Estimates, from a fitted model

Columns: ML-estimated volume modulus [GPa]; ML-estimated atomic volume Ω [Å³ per atom]
TiMoCo = 204 14.16
BaMnH9 = 27.2 9.97
Ti2Sn0.96Ge0.04C = 154 14.73
CuF = 62 13.38
NaLa(SiO3)2 = 86 13.16
BeSn4S3O6 = 75 16.62
Cr2C = 242 9.58
orthorhombic Cr4Se3S4 [Amm2, #38] = 55 17.95
Zr0.04Nb0.96Cl3O = 17.5 23.5
K2NaHgCl5 = 18.2 28.0
Y3Sn3Pt7 = 143 19.49
Tc0.97Re0.03O2 = 222 10.67
Ca0.33Fe0.67O = 119 11.51
Sm3Pd6Al5 = 106 18.44
Sr0.98Ca0.02WO4 = 71 14.43
cubic OCoSb [F-43m, #216] = 145 14.20